Calculated results with some random noise added

With approximate HSE06, we obtain for an extra H atom between lattice sites paired with the Be-on-Ga substitution at nearest-neighbour distance in zinc-blende GaSb (F-43m) a binding energy for E_F pinned at mid-gap of 0.55 eV.
Calculations on a missing boron atom beside a Mg_B substitution in bulk hexagonal BN with approximate HSE06 (remark: Mg_B–v_B(-4) may not be converged; Mg_B–v_B can rearrange into a lower defect; v_B(-3) may not be converged; v_B can rearrange into a lower defect) yield a binding energy (attraction positive) for Mg_B(-1) + v_B(-3) → Mg_B–v_B(-4) of 0.76 eV.
With approximate HSE06, we obtain for Zr on the Al sublattice directly beside substitutional Y on the Al site in wurtzite AlN a binding energy (positive if they attract) (Y_Al(0) + Zr_Al(+1) → Y_Al–Zr_Al(+1)) of -0.28 eV.
With approximate HSE06, we obtain for a complex of P occupying one Si site and B substituting for Si at nearest-neighbour separation in α-quartz SiO2 a complex binding energy, B_Si(-1) + P_Si(+1) → B_Si–P_Si(0) of 1.08 eV.